Learned estimates of DFT results for possibly hypothetical materials:

According to ML-r2SCANh, BiCaO2I [Cmcm, #63] has an E_form of -2.01 eV per atom.
At the ML-r2SCAN+rVV10 level, Hf7VAlO18 [P1, #1] shows an E_form of -3.60 eV per atom.
According to ML-r2SCAN+rVV10, PuI2 [P-1, #2] has an E_form of -1.38 eV per atom.
According to ML-HSEsol, PbCuSc3Se7 [P6_3, #173] has an E_form of -1.28 eV per atom.
At the ML-r2SCAN level, U3BaRb4O12 [Im-3m, #229] shows an E_form of -3.03 eV per atom.
According to ML-r2SCAN, Mg5Cd2NiO8 [P4/mmm] has an E_form of -2.25 eV per atom.
According to ML-r2SCAN, Cu4InV6LaN16 [P4mm, #99] has an E_form of -0.48 eV per atom.
According to ML-r2SCAN, PtGa10Sc3Y [Cmmm, #65] has an E_form of -0.63 eV per atom.